Calculated results with some random noise added

approximate DFT-r2SCAN gives interstitial In (In(i)) diffusion in β-Ga2O3 (triply positive) (remark: In r2SCAN a form with the displaced host atom further from the guest, or the host further rearranged, lies up to 0.2 eV below the lowest compact form) a migration energy barrier along the [0 1 0] direction of 1.05 eV.
approximate DFT-r2SCAN gives vacancy-mediated N diffusion on the Si sublattice in 3C-SiC (singly positive, unpaired electrons: 2) (remark: In r2SCAN a form with the empty site further from the guest, or the host further rearranged, lies up to 0.4 eV below the lowest compact form; In r2SCAN the search met a form with two or more host atoms on other elements' sites, 6.0 eV under the path's top; The r2SCAN search in 128 sites also met a path whose top is at only about 4.5 eV) a migration barrier in all three dimensions of 5.79 eV.
approximate DFT-HSE06 predicts that interstitial S (S(i)) diffusion in α-quartz GeO2 (doubly positive) has a migration barrier in all three dimensions of 0.73 eV.
approximate DFT-r2SCAN predicts that vacancy-mediated Ge diffusion on the Si sublattice in fluorite-type CoSi2 has a migration barrier in all three dimensions of 2.33 eV.
approximate DFT-HSE06 gives interstitial Li (Li(i)) diffusion in diamond-cubic C (singly positive) a migration barrier in all three dimensions of 1.73 eV.
approximate DFT-r2SCAN predicts that interstitial Ga (Ga(i)) diffusion in zincblende BAs (singly positive) (remark: r2SCAN's barrier changed by -0.38 eV from the smaller supercell to the larger, so it may not be converged in the cell's size; In r2SCAN a form with the displaced host atom further from the guest, or the host further rearranged, lies up to 0.8 eV below the lowest compact form; The lowest form's or the saddle's largest moves, in the smaller cell and then in HSE06, add up to over 0.8 Å, so HSE06's value is less sure) has a migration barrier in all three dimensions of 1.09 eV.
approximate DFT-r2SCAN gives N migration by the interstitial mechanism in Co (space group P63/mmc) (hcp) a (0 0 1) in-plane migration barrier of 1.22 eV.
approximate DFT-HSE06 predicts that interstitial Ti (Ti(i)) diffusion in zincblende ZnS (doubly positive, unpaired electrons: 2) has a migration barrier in all three dimensions of 0.58 eV.
approximate DFT-r2SCAN predicts that interstitial In (In(i)) diffusion in zircon-type HfSiO4 (triply positive) has a migration energy barrier along the [0 0 1] direction of 0.28 eV.
approximate DFT-r2SCAN predicts that interstitial Sb (Sb(i)) diffusion in bixbyite In2O3 (triply positive) (remark: In r2SCAN a form with the displaced host atom further from the guest, or the host further rearranged, lies up to 0.4 eV below the lowest compact form) has a migration barrier in all three dimensions of 1.36 eV.
approximate DFT-r2SCAN gives interstitial K (K(i)) diffusion in hexagonal BN (singly positive) a (0 0 1) in-plane migration barrier of 0.11 eV.
approximate DFT-r2SCAN predicts that Co migration by the vacancy mechanism in TiC (space group Fm-3m) (rock-salt, on Ti's site, paired with a vacancy of Ti) (remark: The search reached its limit of time before it had tried every likely hop, so a lower path is likelier than usual; The C atoms round a vacancy of Ti can bond to each other in many ways, of which a search meets only some) has a migration barrier in all three dimensions of 6.09 eV.
approximate DFT-r2SCAN gives vacancy-mediated Ti diffusion on the Ga sublattice in zincblende GaP (doubly negative) a migration barrier in all three dimensions of 1.66 eV.
approximate DFT-r2SCAN predicts that Mn migration by the interstitial mechanism in ZnSe (space group F-43m) (zinc-blende, charge +1, unpaired electrons: 4) has a migration barrier in all three dimensions of 0.86 eV.